Values estimated by a neural network for real and hypothetical materials:

ML-r2SCAN+U gives Na₃Ca₂UO₆ in C2/m, No. 12 a valence-band hole effective mass of 48 m₀.
ML-r2SCAN+rVV10 predicts that the P6₃/mmc PtSb(10-10)/P6/mmm YCo₅(0001) interface (remark: this method failed a lab check) has a work of separation per unit area of 2.81 J/m^2.
ML-r2SCANh predicts that Ti₃SnO₈ in Pmma, No. 51 (remark: without LO-TO splitting) has a highest optical phonon frequency at Γ of 825 cm-1.
ML-r2SCAN+rVV10 gives the zirconium silicon sulfide/1L α-In₂Se₃ (octahedral indium down) contact an unrelaxed separation energy per unit area of 0.33 J/m^2.
ML-r2SCAN+rVV10 with HSE06 band edges gives samarium substituting for magnesium in Mg6Cd2SeS7 in I4/mmm (in the growth that favours it most) (remark: further charges may be stable) a formation energy ΔEf with the Fermi level at the center of the bandgap of -0.01 eV.
ML-r2SCAN, quasi-harmonic to first order predicts that Th₃Rh₇Si₂ in R-3m, No. 166 has a mean linear thermal expansion coefficient at 300 K from r2SCAN of 9.4 10⁻⁶/K.
ML-r2SCAN+rVV10 gives Rb₅Zn₃AgAsBr₁₅ in Fm-3m, No. 225 a valence-band hole effective mass of 0.65 m₀.
ML-DFT-r2SCAN gives Ca3Rh3Ge in Cmcm an unscreened plasma frequency of 3.01 eV.